Surrogate-model predictions

CsCl-type HoHg(110) on top of α-B6O(01-12)
functional: estimated r2SCAN+rVV10
remark: this method failed a lab check: work of separation
work of separation per unit area: 3.1 J m⁻²

cubic ZrB12(110) on top of cubic Dy2O3(110)
functional: estimated r2SCAN+rVV10
remark: this method failed a lab check: work of separation
work of separation per unit area: 2.7 J m⁻²

orthorhombic KCuO2(010) on top of tetragonal ZnCN2(110)
functional: estimated r2SCAN+rVV10
work of separation per unit area: 0.3 J m⁻²

Pt(001)/orthorhombic perovskite-type LaInO3(100) stack
functional: estimated r2SCAN+rVV10
remark: this method failed a lab check: a work of adhesion's change between two substrates
interface separation energy: 1.9 J m⁻²